Learned estimates of DFT results for real and hypothetical materials

Compound  Symmetry  Theory  Remark  Result
Ba₂NiS₄  P-1  ML-DFT-HSE06  -  estimated energy band gap 1.3 eV
PbZr₀.₂₅Ti₀.₇₅O₃/Na₀.₅Ag₀.₅TaO₃, strained to Ba₀.₅Pb₀.₅TiO₃ (001)  -  an ML model of a dielectric-dependent hybrid+SOC  this method failed a lab check  electron barrier from PbZr₀.₂₅Ti₀.₇₅O₃ into Na₀.₅Ag₀.₅TaO₃ 0.5 eV
Ta₆CoGa₂  P-62m  ML-DFT-r2SCAN  -  orientation-averaged linear expansion coefficient α(300 K) 7 10⁻⁶/K
Ba₃Co₄Si₄ (015)  Immm  ML-DFT-r2SCAN  -  workfunction 2.8 eV
SrCr₁₀S₁₆  P-1  ML-DFT-r2SCAN  -  bulk modulus 62 GPa
Sc₃InO₆  R-3  ML-r²SCAN+U  -  estimated energy band gap 4.6 eV
AgPS₄  P-1  ML-DFT-HSE06  -  optical permittivity ε_opt 6.2
LaPtAs  P6₃/mmc  ML-DFT-r2SCAN  without LO-TO splitting  maximum zone-center phonon frequency (no LO-TO splitting) 199 cm-1
InScO₃  R3c  ML-DFT-HSE06  -  estimated energy band gap 4.6 eV
melt-quenched amorphous Si₀.₇₉In₀.₂₁O₀.₆₆₉N₀.₈₁₇  -  ML-r²SCAN with HSE06's shift  a learned potential made the glass; this method failed a lab check  estimated Eg (Tauc) 3.8 eV
NaTaO3/La0.5Y0.5ScO3 on Ba0.5Pb0.5TiO3(001)  -  an ML model of a dielectric-dependent hybrid+SOC  this method failed a lab check  electron barrier from NaTaO₃ into La₀.₅Y₀.₅ScO₃ 2.3 eV
SrCr  Pnma  ML-DFT-r2SCAN  -  bulk modulus 26 GPa